Machine-learning estimates, not calculations

Task: estimate the estimated HSE06 result for a nearest-neighbor pair of fluorine replacing an oxygen atom and beryllium in place of one hafnium atom in monoclinic HfO2.
Answer: binding energy of the complex formed via Be_Hf(+1) + F_O(+1) → Be_Hf–F_O(+2) 0.37 eV

Q: What does ML-estimated HSE06 give for vacancy-mediated Bi diffusion in SiC (F-43m) (3C, on C's site, paired with a vacancy of C, charge -1)?
A: The migration energy is 5.47 eV.